Estimates for ideal, clean interfaces

crystal & theory & work per unit area to separate the interface into two free surfaces [J/m^2] \\
\hline
ZnTe(110) covered by Sc$_2$Se$_3$(001) & ML-r2SCAN+rVV10 & 0.31 \\
I41/amd YSi2(001) on P63/mmc PtSn(10-10) & ML-r2SCAN+rVV10 & 1.73 \\